Surrogate-model predictions

{"compound": "CaF2", "system": "Si substituting Ca and migrating via a Ca vacancy with charge 0, fluorite-type", "method": "ML-HSE06", "migration barrier [eV]": 2.01}
{"compound": "In0.5Ga0.5As, with In and Ga in alternate (001) planes (the real alloy is mostly random)", "system": "Ru in interstitial configuration carrying total charge +2", "method": "ML-predicted r2SCAN", "migration enthalpy [eV]": 0.88}
{"compound": "InP", "system": "vanadium hopping between interstitial positions, net charge +4", "method": "surrogate r2SCAN", "migration barrier [eV]": 1.94}
{"compound": "θ-Al2O3", "system": "Ag_Al with a neighbouring V_Al with charge -4", "method": "estimated r2SCAN", "migration barrier [eV]": 2.42}
{"compound": "ZnSe", "space_group": "F-43m", "system": "Zr atom at an interstitial site carrying total charge +4, zinc-blende", "method": "estimated HSE06", "kinetic barrier to long-range diffusion [eV]": 1.7}
{"compound": "HfO2", "space_group": "P21/c", "system": "interstitial Fe atom, q = +2, monoclinic", "method": "surrogate HSE06", "energy barrier for diffusion (excluding formation) [eV]": 3.29}
{"compound": "Co", "space_group": "P63/mmc", "system": "vacancy-assisted Na on Co sites (with V_Co), hcp", "method": "estimated r2SCAN", "migration barrier [eV]": 1.19}
{"compound": "BAs", "system": "interstitial Mo atoms, q = 0, zinc-blende", "method": "ML-HSE06", "energy barrier for diffusion (excluding formation) [eV]": 1.96}